Surrogate-model predictions

Task: estimate the ML-predicted r2SCAN+rVV10 result for R-3m RbTmS2(10-11) on P42/mnm CoF2(100).
Answer: work of separation 0.67 J m-2

Task: estimate the ML-predicted r2SCAN+rVV10 result for the Sb (0001)/Ti-terminated Ti2AlC (0001) interface (remark: this method has passed no lab check, and failed one on pairs that react).
Answer: work of separation 2.26 J m-2

Task: estimate the ML-predicted r2SCAN+rVV10 result for Fdd2 Sr3As4 (110)/Cmme Pb2OClF (010).
Answer: work of separation 0.8 J m-2

Task: estimate the ML-predicted r2SCAN+rVV10 result for Pnma PdSi(111) on Pnma TiSi(001).
Answer: work of separation 2.78 J m-2

Task: estimate the ML-predicted r2SCAN+rVV10 result for P-62m TaN (11-20)/P21/c ZrO2 (110) (remark: this method failed a lab check: work of separation).
Answer: work of separation 1.04 J m-2

Task: estimate the ML-predicted r2SCAN+rVV10 result for P6/mmm SrPd5 (11-21)/P-6m2 MoC (11-20).
Answer: work of separation 3.58 J m-2

Task: estimate the ML-predicted r2SCAN+rVV10 result for Fm-3m Ni(110) on Fd-3m Ge(111) (remark: this method failed a lab check: work of separation).
Answer: work of separation 3.35 J m-2

Task: estimate the ML-predicted r2SCAN+rVV10 result for P63/mmc La (0001)/Pm-3m CoAl (110).
Answer: work of separation 2.87 J m-2

Q: What does ML-predicted r2SCAN+rVV10 give for R32 Ni3Se2 (10-11)/P63/mmc LaSeF (10-10) (remark: this method failed a lab check: work of separation)?
A: The work of separation is 0.58 J m-2.

Q: What does ML-predicted r2SCAN+rVV10 give for I-4 ZnGa2S4 (100)/I41/a HfGeO4 (001)?
A: The work of separation is 0.33 J m-2.

Q: What does ML-predicted r2SCAN+rVV10 give for R-3 La4Ti3O12 (0001)/C2/c SrGa4O7 (100)?
A: The work of separation is 2.22 J m-2.

Q: What does ML-predicted r2SCAN+rVV10 give for R-3m Y2C (0001)/R-3m MoB2 (10-11)?
A: The work of separation is 3.37 J m-2.

Q: What does ML-predicted r2SCAN+rVV10 give for I4/mmm Bi2O2Se(101) on Pnnm Bi2O2S(110)?
A: The work of separation is 1.26 J m-2.

Task: estimate the ML-predicted r2SCAN+rVV10 result for R-3m HgIn (11-20)/Fd-3m MgCu2 (111).
Answer: work of separation 2 J m-2

Q: What does ML-predicted r2SCAN+rVV10 give for Pm-3m VTc (100)/P42/mnm SnO2 (100) (remark: this method failed a lab check: work of separation)?
A: The work of separation is 3.92 J m-2.

Task: estimate the ML-predicted r2SCAN+rVV10 result for R-3m Pt3Te4 (0001)/Pm-3n Mo3Ge (111).
Answer: work of separation 2.33 J m-2

Task: estimate the ML-predicted r2SCAN+rVV10 result for Pm-3m ScPd3(110) on P4/nmm BiOCl(001) (remark: this method failed a lab check: work of separation).
Answer: work of separation 0.81 J m-2

Q: What does ML-predicted r2SCAN+rVV10 give for C2/m Ta2Te3 (20-1)/P63/mmc Co (10-11)?
A: The work of separation is 1.15 J m-2.

Q: What does ML-predicted r2SCAN+rVV10 give for the Pd (001)/MgTiO3 (0001) interface (remark: this method failed a lab check: a work of adhesion's change between two substrates)?
A: The work of separation is 1.01 J m-2.

Task: estimate the ML-predicted r2SCAN+rVV10 result for Pm-3m Ti3AlN(111) on Pm-3m KMnF3(111) (remark: this method failed a lab check: work of separation).
Answer: work of separation 2.6 J m-2

Q: What does ML-predicted r2SCAN+rVV10 give for Pm-3n Nb3Ge(110) on I4/mmm VNi3(001)?
A: The work of separation is 4.49 J m-2.

Q: What does ML-predicted r2SCAN+rVV10 give for R-3m TlBiS2 (10-14)/Pnma LaAsTe (001)?
A: The work of separation is 0.85 J m-2.

Q: What does ML-predicted r2SCAN+rVV10 give for Fm-3m Rb2O(100) on Pnma ScAlO3(100)?
A: The work of separation is 0.76 J m-2.

Q: What does ML-predicted r2SCAN+rVV10 give for Pa-3 PdSb2 (100)/Cmcm NiB (010)?
A: The work of separation is 1.64 J m-2.

Task: estimate the ML-predicted r2SCAN+rVV10 result for Pm-3m Sr3BiN (100)/Pmc21 InGaN2 (010) [wurtzite (10-10)].
Answer: work of separation 1.8 J m-2

Q: What does ML-predicted r2SCAN+rVV10 give for Fm-3m NaBr (100)/Fm-3m BaS (100)?
A: The work of separation is 0.29 J m-2.

Task: estimate the ML-predicted r2SCAN+rVV10 result for I4/mmm NbGa3 (001)/Pnma CaTiO3 (100) (remark: this method failed a lab check: work of separation).
Answer: work of separation 1 J m-2

Task: estimate the ML-predicted r2SCAN+rVV10 result for P63/mmc RhTe (10-10)/Pca21 HfO2 (110) (remark: this method failed a lab check: work of separation).
Answer: work of separation 0.52 J m-2

Q: What does ML-predicted r2SCAN+rVV10 give for P63/mmc BN (0001)/P4/nmm PbBrF (001)?
A: The work of separation is 0.26 J m-2.

Q: What does ML-predicted r2SCAN+rVV10 give for P-62m TaN (10-11)/Fm-3m YB12 (100)?
A: The work of separation is 3.28 J m-2.

Q: What does ML-predicted r2SCAN+rVV10 give for Fd-3m LuRh2(111) on P42/nmc HfO2(100) (remark: this method failed a lab check: work of separation)?
A: The work of separation is 2.13 J m-2.

Q: What does ML-predicted r2SCAN+rVV10 give for Pnma LaAsTe(001) on I-4 Cu2ZnSnSe4(100)?
A: The work of separation is 1.04 J m-2.